ML-DFT (r2SCAN) predicts that Ba2Pb2SmK3O8 (space group P4/mmm) (remark: 4f levels left out) has a predicted dE_g/d ln V of -0.4 eV.
ML-DFT (r2SCAN) gives Ba3Mg2CuH3F9 (space group P-1) a predicted dE_g/d ln V of 0.6 eV.
ML-DFT (r2SCAN) gives TlSrVO4 (thallium strontium vanadium oxide) (space group Pnma) a predicted dE_g/d ln V of 2.4 eV.
ML-DFT (r2SCAN) predicts that RuOsS4 (space group P21/c) has a predicted dE_g/d ln V of 0.6 eV.
ML-DFT (r2SCAN) gives LaIn(AsO4)2 (space group I-4) a predicted dE_g/d ln V of -7.1 eV.
ML-DFT (r2SCAN) gives GdCdGe3SbO7 (space group P-3m1) a predicted dE_g/d ln V of 1.0 eV.
ML-r2SCAN+rVV10 predicts that AlMgSbSe (space group Pca2_1) has a predicted dE_g/d ln V of -1.6 eV.